Machine-learning estimates for real and hypothetical materials (not simulated directly)

- BiSiBO5 in No. 144, (10-10) slab, from the bulk band edges: ML-r2SCAN meta-GGA ionization potential (IP) 7.5 eV
- As4Te2S4 in I41/amd, (101) surface, from the bulk band edges: ML-HSE06 hybrid DFT ionization potential (IP) 5.6 eV
- Ag2ZnGeSe3S in Cm, (010) surface, from the bulk band edges: ML-r2SCAN meta-GGA ionization potential (IP) 5.8 eV
- Sr(O2)2 in P21/c, (010) surface, from the bulk band edges: ML-r2SCAN meta-GGA ionization potential (IP) 5.5 eV
- SrMo2O7 in P1, (11-2) surface, from the bulk band edges: ML-r2SCAN meta-GGA ionization potential (IP) 7.8 eV
- BaZn2Ga2N4 (barium zinc gallium nitride) in No. 84, (1 1 0) slab, from the bulk band edges: ML-HSE06 hybrid DFT ionization potential (IP) 2.8 eV
- Y3Ni3Sb4 in I-43d, (310) surface, from the bulk band edges: ML-r2SCAN meta-GGA ionization potential (IP) 4.3 eV
- Mg2HfTiO6 (magnesium hafnium titanium oxide) in No. 146, (0001) slab, from the bulk band edges: ML-HSE06 hybrid DFT ionization potential (IP) 6.8 eV
- Ca9As2S6 in No. 62, (0 0 1) slab, from the bulk band edges: ML-r²SCAN+rVV10 ionization potential (IP) 2.8 eV
- La6Ti3GeIrO20 in No. 7, (1 0 1) slab, from the bulk band edges: ML-r2SCAN meta-GGA ionization potential (IP) 5.8 eV
- CaBiO2Cl in I4mm, (112) surface, from the bulk band edges: ML-r2SCAN meta-GGA ionization potential (IP) 5.8 eV
- sodium molybdate in No. 63, (1 7 0) slab, from the bulk band edges: ML-HSE06 hybrid DFT ionization potential (IP) 8.0 eV
- silver chromium disulfide in No. 160, (11-20) slab, from the bulk band edges: ML-r2SCAN meta-GGA ionization potential (IP) 5.7 eV
- P2Te3 in P21/c, (112) surface, from the bulk band edges: ML-r²SCAN+rVV10 ionization potential (IP) 5.1 eV
- Rb2HgAt4 in No. 11, (1 0 -1) slab, from the bulk band edges: ML-r²SCAN+rVV10 ionization potential (IP) 5.1 eV
- C15H13NO5 in No. 1, (1 0 1) slab, from the bulk band edges: ML-HSE06 hybrid DFT ionization potential (IP) 6.3 eV
- P2Ge2S5 in No. 164, (0001) slab, from the bulk band edges: ML-r²SCAN+rVV10 ionization potential (IP) 5.3 eV
- Li2ZnS2 (lithium zinc sulfide) in No. 72, (1 1 0) slab, from the bulk band edges: ML-HSE06 hybrid DFT ionization potential (IP) 5.5 eV
- LaAsTe in Pnma, (001) surface, from the bulk band edges: ML-r²SCAN+rVV10 ionization potential (IP) 4.3 eV
- Bi4MnSe7 (bismuth manganese selenide) in No. 12, (3 1 -1) slab, from the bulk band edges: ML-HSE06 hybrid DFT ionization potential (IP) 5.1 eV
- SrCaLaSbO6 in No. 7, (1 0 0) slab, from the bulk band edges: ML-HSE06 hybrid DFT ionization potential (IP) 6.8 eV
- Ba3LaRu2O9 in P63/mmc, (11-20) surface, from the bulk band edges: ML-HSE06 hybrid DFT ionization potential (IP) 4.7 eV
- In2MgMnO6 (indium magnesium manganese oxide) in No. 4, (0 0 1) slab, from the bulk band edges: ML-r²SCAN+U ionization potential (IP) 6.5 eV
- Zn2Cd2S3O in No. 31, (1 1 0) slab, from the bulk band edges: ML-r²SCAN+rVV10 ionization potential (IP) 6.2 eV